# Output of a DFT surrogate for possibly hypothetical materials

Task: estimate the ML-HSE06 + SOC result for the In0.25Al0.375Ga0.375As/Al0.625In0.375As interface, pseudomorphic on GaAs(001) (remark: this method failed a lab check).
Answer: valence band discontinuity ΔEv (positive if higher in In0.25Al0.375Ga0.375As) 0.09 eV